Estimated by a model fitted to DFT

* VP(10-10) on a GaS(0001) substrate: surrogate r²SCAN+rVV10 (remark: this method failed a lab check: work of separation) work of separation 0.24 J/m2
* SrBi2O4(100) on a Mg2NF(001) substrate: surrogate r²SCAN+rVV10 work of separation 0.51 J/m2
* Pbcn Rh2O3(100) on I-42m Cu2ZnGeS4(110): surrogate r²SCAN+rVV10 work of separation 0.96 J/m2
* Ta3Al2C(100) on a Pt(100) substrate: surrogate r²SCAN+rVV10 work of separation 5.54 J/m2